Values estimated by a neural network for known or invented materials

| Formula | Space group | Case | Method | Remark | Result |
|---|---|---|---|---|---|
| amorphous Zn64W19Si17 oxide | - | - | ML-r2SCAN with HSE06's shift | a learned potential made the glass; this method failed a lab check | estimated band gap energy by the Tauc method 4.03 eV |
| VLaSe4 | No. 60 | - | ML-r2SCAN meta-GGA | - | K_0 51.4 GPa |
| stibiotantalite (TaSbO4) | - | vacancy-mediated O self-diffusion, ion charge: -2, path: the easiest | ML-r2SCAN on a learned potential's paths | - | E_mig 0.72 eV |
| Fm-3m DyH2(111) on P4/mcc NbTe4(110) | - | - | ML-r2SCAN+rVV10 | this method failed a lab check | interfacial work of separation 1.16 J m-2 |
| Ba2OSe | No. 67 | - | ML-r2SCAN meta-GGA | - | shear elastic modulus 17.8 GPa |
| ScAlLaCa | No. 67 | - | ML-HSE06 hybrid DFT | - | estimated band gap 0.00 eV |
| Ga2Sr5Sb | No. 140 | - | ML-r2SCAN meta-GGA | - | estimated band gap 0.00 eV |
| V3LaO9 | No. 20 | T/K = 300 | ML-r2SCAN meta-GGA | - | isotopically pure κ_ph 1.22 W/m-K |
| Ta3W4C3 | I4/mmm | - | ML-r2SCAN meta-GGA | - | electrical resistivity at 300 K 16.9 μΩ·cm |
| Ta17Ga11Te63Se9 glass (at.%) | - | - | ML-r2SCAN with HSE06's shift | a learned potential made the glass; this method failed a lab check | estimated band gap energy by the Tauc method 0.99 eV |
| MoCuC4S8 | No. 2 | Cu vacancy defect (VCu) | ML-DD-RSH-CAM | further charges may be stable | trap level E_t − E_v (−/0) 0.63 eV |
| Fe2V4GaS | No. 187 | - | ML-r2SCAN meta-GGA | - | formation energy from the elements -0.33 eV atom⁻¹ |
| YIn2N3 | No. 36 | - | ML-r2SCAN meta-GGA | - | isotropic average of the lattice thermal conductivity tensor at 300 K without isotopic disorder (phonon Boltzmann equation, r2SCAN meta-GGA) 29.7 W/m-K |
| Co (0001)/TiO2-terminated cubic perovskite-type SrTiO3 (001) interface | - | - | ML-r2SCAN+rVV10 | this method failed a lab check | interfacial work of separation 1.51 J m-2 |
| amorphous Te69Mg31 oxynitride with 36% N | - | - | an ML model of a learned potential | - | mass density ρ_m 4.48 g/cm³ |
| Ca3Sn3C7O23 | P1 | - | ML-r2SCAN meta-GGA | - | K_0 66 GPa |
| spinel trinickel tetraselenide | - | Ni_Se–Se_Ni double antisite, charge: 0 | ML-r2SCAN meta-GGA | - | formation energy of a close antisite pair 3.34 eV |
| amorphous SiO2/HfO2 with a mixed-oxide dipole layer (75% Y, 25% Pm) | - | - | ML-r2SCAN meta-GGA | a learned potential made the glass; this method failed a lab check; the HfO2 is largely crystalline | ΔV_T -0.435 V |
| CaNiBiO6(11-24) | No. 163 | from the bulk band edges | ML-r2SCAN meta-GGA | - | ionization potential (IP) 6.72 eV |
| amorphous Hf77W23 oxynitride with 50% N | - | - | ML-r2SCAN meta-GGA | a learned potential made the glass | ε(0) 23.6 |
| amorphous As23Te25S23P29 | - | - | ML-r2SCAN+rVV10 | a learned potential made the glass | E_form 0.05 eV atom⁻¹ |
| Cd0.5625Zn0.4375Se–In0.125Ga0.875As0.125Sb0.875 heterointerface on a (001) GaSb substrate | - | - | ML-HSE06 + spin-orbit coupling | this method failed a lab check | VBO (first layer relative to the second layer) -1.30 eV |
| InSiN3 | No. 162 | substitutional As impurity at the N site (AsN), in the growth environment that most promotes this defect | ML-r2SCAN+rVV10 with HSE06 band edges | further charges may be stable | E_form (E_F at midgap) 4.15 eV |
| SnCu2O4 | No. 91 | temperature: 300 | ML-r2SCAN meta-GGA | - | isotropic average of the lattice thermal conductivity tensor at 300 K without isotopic disorder (phonon Boltzmann equation, r2SCAN meta-GGA) 10.6 W/m-K |
| MnCa2BaSe4 | No. 63 | - | ML-r2SCAN+rVV10 | without LO-TO splitting | highest phonon wavenumber at q = 0 (without LO–TO splitting) 276 cm⁻¹ |
| film of tetragonal CuGaSe2 (101) on cubic TiNiSn (110) | - | - | ML-r2SCAN+rVV10 | this method failed a lab check | interfacial work of separation 1.75 J m-2 |
| In19Mn2Mg3 | No. 187 | - | ML-r2SCAN meta-GGA | - | formation energy from the elements -0.01 eV atom⁻¹ |
| CaPbW2O8 | I-4 | - | ML-r2SCAN+rVV10 | - | K_0 87 GPa |
| Ca2LaMg2Ge2O12As | No. 142 | temperature: 300 | ML-r2SCAN meta-GGA | - | isotropic average of the lattice thermal conductivity tensor at 300 K without isotopic disorder (phonon Boltzmann equation, r2SCAN meta-GGA) 3.6 W/m-K |
| Bi4Cs6O9 | No. 2 | - | ML-r2SCAN meta-GGA | - | m_e* 1.79 m₀ |
| Ge12H18 | No. 2 | - | ML-r2SCAN+rVV10 | - | m_h* 0.62 m₀ |
| Al2Sc2Ge3 | No. 12 | - | ML-r2SCAN, quasi-harmonic to first order | - | mean linear thermal expansion coefficient at 300 K from r2SCAN 11.7 ×10⁻⁶ K⁻¹ |